Formula & Symmetry & System & Theory & Remark & Result \\
\hline
HfMgSr$_2$Se$_5$ & Cmc2$_1$ & - & ML-DFT-HSE06 & - & estimated band-gap energy 1.67 eV \\
Mo$_2$In$_6$Hf & I4/mmm & - & ML-DFT-r2SCAN & - & K$_0$ 101 GPa \\
Ga$_3$Zn & P4/mmm & (112)-oriented surface & ML-RPBE & - & RPBE ΔE$_{ads}$(*N) 0.85 eV \\
Cu$_2$HgGeS$_4$(110) (I$\bar{4}$2m)/CaZnF$_4$(001) (I4$_1$/a) & - & - & ML-r2SCAN+rVV10 with HSE06 band edges & - & valence-band offset (Cu$_2$HgGeS$_4$ minus CaZnF$_4$) 4.67 eV \\
W5Si3 on Si(001), with segregated H & - & - & ML-DFT-r2SCAN & - & interface energy E$_{int}$ 1.49 J/m2 \\
Ni$_2$Pd$_3$ & I4/mmm & (105)-oriented surface & ML-RPBE & - & E$_{ads}$ of OH (RPBE) 0.23 eV \\
Sr$_3$GeSe$_4$ & Pmn2$_1$ & - & ML-HSE06+D3 & - & estimated band-gap energy 2.60 eV \\
Sc4Cu2Ga5 & P2/m & - & ML-DFT-r2SCAN & - & estimated band-gap energy 0.00 eV \\
Rh$_2$Sn/InGaAs$_2$(110) Schottky contact & - & - & ML-r2SCAN with HSE06 band edges & this method failed a lab check & Φ$_{Bn}$ -0.02 eV \\
YKFr$_2$Br$_6$ & Fm$\bar{3}$m & (331)-oriented surface, from the bulk band edges & ML-r2SCAN+rVV10 & - & IP 6.66 eV \\
ThCsSe$_2$Cl & P2$_1$/m & - & ML-r2SCAN+rVV10 & - & hole effective mass m$_p$* 2.53 m_e \\
a-(HfO$_2$)$_{0.68}$(TeO$_2$)$_{0.21}$(ZrO$_2$)$_{0.11}$ & - & - & ML-r2SCAN with HSE06's shift & a learned potential made the glass; this method failed a lab check & estimated E$_{Tauc}$ 4.25 eV \\